ScCu₂ in Fd3̄m by ML-r2SCAN -> phonon-limited resistivity at 300 K 21.2 μΩ cm
amorphous Sn69Ga22In9 oxide by ML-r2SCAN (remark: a learned potential made the glass) -> static dielectric constant 14.2
Sn₂OI₂·H₂O in P4₂ by ML-r²SCAN+rVV10 -> energy of formation -0.91 eV/atom
LiCu₃Cd₆Ga₄S₁₄ (1 1 1̄) surface in C2 by ML-r2SCAN -> surface energy 0.50 J/m2
C13H14N6O3 in C2/m by ML-r²SCAN+rVV10 -> shear modulus 6.1 GPa
BaGe₆/CdZnTe₂(001) by ML-r²SCAN with HSE06 band edges (remark: this method failed a lab check) -> electron barrier 0.25 eV
BaAuSF in Cmme, Se_F defect, growth conditions giving the lowest defect formation energy by ML-r²SCAN with HSE06 band edges (remark: further charges may be stable) -> formation energy with Fermi level in mid gap 1.79 eV
Ta₄SiAgPt₂Rh in Cmcm by ML-r2SCAN -> shear modulus 84 GPa
Ni3Ti2O7 in C2 by ML-PBE0 -> estimated band gap 4.42 eV
amorphous Si₁₄Ag₆Se₈₀ by ML-r²SCAN+rVV10 (remark: a learned potential made the glass) -> density 4.23 g/cm³
La₃Fe₂As₃S₆O₆ (7 1 1̄) surface in C2/c, from the bulk band edges by ML-HSE06 -> ionization energy 5.83 eV
amorphous As₂₁Ge₇Te₇₂ by an ML model of a learned potential -> density 5.47 g/cm³